Q: What does ML-r2SCAN+rVV10 give for a-Pb–As–Se (79 at.% Pb, 8 at.% As and 13 at.% Se) (remark: a learned potential made the glass)?
A: The tensile modulus is 27.0 GPa.

Q: What does ML-HSE06 + SOC give for an In<sub>0.25</sub>Ga<sub>0.75</sub>As<sub>0.3125</sub>Sb<sub>0.6875</sub>/In<sub>x</sub>Al<sub>1−x</sub>Sb (x = 0.0625) heterostructure, pseudomorphic on GaAs<sub>0.1875</sub>Sb<sub>0.8125</sub>(001) (remark: this method failed a lab check)?
A: The conduction band lineup (In<sub>0.0625</sub>Al<sub>0.9375</sub>Sb measured from In<sub>0.25</sub>Ga<sub>0.75</sub>As<sub>0.3125</sub>Sb<sub>0.6875</sub>) is 0.64 eV.

Task: estimate the ML-r2SCAN result for Mo2C on O-terminated diamond(110).
Answer: interface energy 0.36 J/m²

Task: estimate the ML-r2SCAN+rVV10 result for amorphous Hf63Y31Al6 oxide (remark: a learned potential made the glass).
Answer: tensile modulus 138 GPa

Q: What does ML-r2SCAN+D3 give for a-Si–As–Se (7 at.% Si, 8 at.% As and 85 at.% Se) (remark: a learned potential made the glass)?
A: The predicted electronic band gap ignoring tail states is 1.71 eV.

Q: What does ML-PBEsol + SOC give for Pr<sub>3</sub>AlN [Pmmn]?
A: The room-temperature resistivity is 63 micro-ohm cm.

Task: estimate the ML-r2SCAN result for Sr<sub>2</sub>Al<sub>2</sub>Se<sub>5</sub>(001) [Pbca].
Answer: IP 5.32 eV

Task: estimate the ML-HSE06 result for a Mg vacancy (VMg) in magnesium selenate (MgSeO<sub>4</sub>) [Cmcm] (remark: further charges may be stable).
Answer: (-1/0) level relative to the valence band maximum 1.28 eV

Task: estimate the ML-r2SCAN+rVV10 with HSE06 band edges result for CuZn(110) on Si2N2O(110) (sinoite structure).
Answer: n-type barrier height 4.17 eV

Q: What does ML-r2SCAN+rVV10 give for Sb<sub>2</sub>As<sub>2</sub>Se<sub>3</sub>O<sub>3</sub> [P-1]?
A: The m<sub>e</sub>* is 0.64 mₑ.

Task: estimate the ML model of the study of adsorption in HSE06 (starting from r2SCAN's structures) result for ErCoGe(101) [Pnma].
Answer: oxygen adsorption energy calculated with the HSE06 hybrid functional -1.80 eV

Task: estimate the ML-r2SCAN result for amorphous Bi oxynitride with 68% N (remark: a learned potential made the glass).
Answer: static dielectric constant ε<sub>0</sub> 28.5